Source of all values: a machine-learned model estimating the named method's output, not calculations or measurements. Some random noise has been added.

The ML-estimated HSE06 data give the binding energy (positive if they attract) (between neutral defects) for a Cu_Zn-Co_i pair in zinc-blende ZnTe as 2.1 eV.
For Au on In's site next to interstitial Ta in InGaZnO4 (P2/m, an ordered alloy), the binding energy Eb (neutral pair from neutral constituents, positive = bound) at the ML-estimated HSE06 level of theory is 4.7 eV.
If you need the segregation energy (best interface site versus semiconductor bulk, negative values favour pile-up) for Mg on a host lattice site at the interface between HfW$_{2}$ and Ge(001) (remark: an idealized interface), ML-estimated r2SCAN gives about -2.2 eV.
The ML-estimated r2SCAN value of the work of separation (relaxed, with the impurity staying on whichever surface gives the lower energy) for the Co(0001)/Ti-ended PbTiO$_{3}$(100) (tetragonal perovskite type) interface with 6.1 atoms of Cr per square nanometre (remark: not checked against measurements) is 2.4 J m⁻².
With the ML-estimated r2SCAN functional, the segregation energy (dopant energy at the best interface site minus that inside the semiconductor) for an interstitial Na atom at the interface of Hf$_{5}$Si$_{3}$ (Mn5Si3 type) on Ge(001) (remark: an idealized interface) works out to about -1.3 eV.
Here the E$_b$ for neutral defects (positive means attraction) for substitutional bromine on the oxygen site paired with the niobium interstitial in bixbyite indium sesquioxide is given by ML-estimated HSE06 as -1.42 eV.
For interstitial Cr next to interstitial Na in zinc-blende SiGe (F-43m, an ordered alloy), the pair binding energy (neutral pair from neutral constituents, positive means attraction) at the ML-estimated HSE06 level of theory is about 1.23 eV.
Result for the Vac_{Ga}–Taᵢ complex in CuAu-I ordered InGaAs₂ (ordered alloy phase), ML-estimated HSE06 level, E_bind (> 0 is attractive) for neutral defects: 3.6 eV.
This section concerns the complex formed by As substituting for Si and Sb substituting for Ge in zincblende Si0.5Ge0.5 (F-43m, ordered alloy), whose binding energy Eb for neutral defects (energy cost of separating the pair) in ML-estimated HSE06 is 0.13 eV.
At the ML-estimated r2SCAN level, the interface segregation energy (lowest-energy interface site minus semiconductor bulk site) for interstitial Cr located at the Si(001)/a-Y$_{0.6}$B$_{0.4}$O$_{1.5}$ boundary (remark: an idealized interface; a learned potential made the glass) is 0.2 eV.
Within the ML-estimated HSE06 approximation, the pairing energy (neutral defects, energy cost of separating the pair) for oxygen on a lattice site adjacent to tantalum on a lattice site (O_Ge–Ta_Ge) in germanium (Ge) takes the value 3.0 eV.
The ML-estimated r2SCAN value of the relaxed work of separation (impurity left on the energetically preferred surface) for the La(111)/Hf-ended SrHfO$_{3}$(010) (orthorhombic perovskite type) junction incorporating 3.0 atoms of F per square nanometre (remark: not checked against measurements) is about 1.3 J m⁻².
ML-estimated r2SCAN+rVV10 work of separation (relaxed, with the impurity staying on whichever surface gives the lower energy) for an overlayer of Mo(110) on Ru-ended RuSi(111) (caesium chloride type) with Cr at 5.1 atoms per nm² at the buried interface (remark: this method has passed no lab check, and failed one on pairs that react): 5.05 J m⁻².
The ML-estimated r2SCAN+rVV10 functional places the work of separation for B-ended TiB$_{2}$(0001) (aluminium diboride type) coated with Ag(111), with C at an areal density of 1.8 nm^-2 at the boundary (remark: this method has passed no lab check, and failed one on pairs that react) at about 2.4 J m⁻².
Note that the ML-estimated HSE06 binding energy E_b (neutral pair from neutral constituents, positive means attraction) for the complex formed by Ti on the Be site and an interstitial Nb atom in wurtzite BeO is 0.3 eV.
In ML-estimated HSE06, the pairing energy for neutral pair from neutral constituents (> 0 is attractive) associated with interstitial Pd paired with interstitial Fe in tetragonal tin monoxide is 0.4 eV.
As for Nb on Ge's site next to S on Ge's site in diamond-cubic Ge (Fd-3m), the pair binding energy (positive if bound) for neutral defects with ML-estimated HSE06 comes out at about 1.5 eV.
For As replacing O paired with Fe replacing Zr in HZO (Pc, an ordered alloy), the pairing energy for neutral defects (energy released on pairing) expected from ML-estimated HSE06 is 4.2 eV.
